Machine-learning estimates, not calculations

## Mo₃Te₄(101̄1) (R3̄)/ZrW₂(110) (Fd3̄m) junction
ML-r2SCAN+rVV10 results
interface separation energy: 2.52 J m-2

## NbP(101) (I4₁md)/Ru(101̄1) (P6₃/mmc) junction
ML-r2SCAN+rVV10 results
interface separation energy: 4.88 J m-2

## ScGe(001) (Cmcm)/Dy(101̄1) (P6₃/mmc) junction
ML-r2SCAN+rVV10 results
interface separation energy: 2.17 J m-2

## ZrTe(101̄0) (P6̄m2)/Ti₂InN(0001) (P6₃/mmc) junction
ML-r2SCAN+rVV10 results
interface separation energy: 2.53 J m-2

## LaNi₂(110) (Fd3̄m)/Cr₂AlC(101̄0) (P6₃/mmc) junction
ML-r2SCAN+rVV10 results
interface separation energy: 2.79 J m-2

## GdScO₃(100) (Pnma)/LaGaO₃(001) (Pnma) junction
ML-r2SCAN+rVV10 results
interface separation energy: 2.94 J m-2

## Ca(111) (Fm3̄m)/TiRe(110) (Pm3̄m) junction
ML-r2SCAN+rVV10 results
interface separation energy: 2.41 J m-2

## Nb(100) (Im3̄m)/CuBr(110) (F4̄3m) junction
ML-r2SCAN+rVV10 results
remark: this method failed a lab check: work of separation
interface separation energy: 2.28 J m-2

## Ni(100) (Fm3̄m)/Y₂Ge₂O₇(001) (P4₃2₁2) junction
ML-r2SCAN+rVV10 results
remark: this method failed a lab check: work of separation
interface separation energy: 1.21 J m-2

## IrO₂(100) (P4₂/mnm)/Hf₂N₂S(0001) (P3̄m1) junction
ML-r2SCAN+rVV10 results
remark: this method failed a lab check: work of separation
interface separation energy: 2.62 J m-2

## P63/mmc V2GaC(0001) on Fm-3m Pt(111)
ML-r2SCAN+rVV10 results
interface separation energy: 7.25 J m-2

## NbB(010) (Cmcm)/IrGe(001) (Pnma) junction
ML-r2SCAN+rVV10 results
interface separation energy: 3.98 J m-2

## Fm-3m Al(100) on P-3m1 ZrS2(0001)
ML-r2SCAN+rVV10 results
remark: this method failed a lab check: work of separation
interface separation energy: 0.49 J m-2

## ZnGeP₂(100) (I4̄2d)/Cu₂ZnGeS₄(001) (I4̄2m) junction
ML-r2SCAN+rVV10 results
interface separation energy: 1.52 J m-2

## RuGa₂(001) (Fddd)/LaCuOS(102) (P4/nmm) junction
ML-r2SCAN+rVV10 results
interface separation energy: 1.24 J m-2

## Sr₄As₂O(101) (I4/mmm)/ZnGeO₃(0001) (R3̄) junction
ML-r2SCAN+rVV10 results
interface separation energy: 1.73 J m-2

## TiRu(100) (Pm3̄m)/Sc₂C(0001) (P3̄m1) junction
ML-r2SCAN+rVV10 results
interface separation energy: 3.69 J m-2

## CaF₂(110) (Fm3̄m)/Mg₂Si(111) (Fm3̄m) junction
ML-r2SCAN+rVV10 results
interface separation energy: 0.94 J m-2

## Al(111) (Fm3̄m)/BaHfN₂(001) (P4/nmm) junction
ML-r2SCAN+rVV10 results
remark: this method failed a lab check: work of separation
interface separation energy: 0.97 J m-2

## Sc₂Te₃(001) (Fddd)/InGaAs₂(112) (P4̄m2) [zincblende (110)] junction
ML-r2SCAN+rVV10 results
interface separation energy: 0.95 J m-2

## HfSi₂(010) (Cmcm)/LaSn₃(100) (Pm3̄m) junction
ML-r2SCAN+rVV10 results
interface separation energy: 2.48 J m-2

## TbMg(100) (Pm3̄m)/Pd(111) (Fm3̄m) junction
ML-r2SCAN+rVV10 results
interface separation energy: 4.22 J m-2

## TiN(100) (Fm3̄m)/HfO₂(100) (P4₂/nmc) junction
ML-r2SCAN+rVV10 results
remark: this method failed a lab check: work of separation
interface separation energy: 1.56 J m-2

## AgMg(110) on Ta-ended Ta2N(10−11) (ε-Fe2N structure)
ML-r2SCAN+rVV10 results
remark: this method has passed no lab check, and failed one on pairs that react
work of interfacial separation per unit area: 2.95 J m-2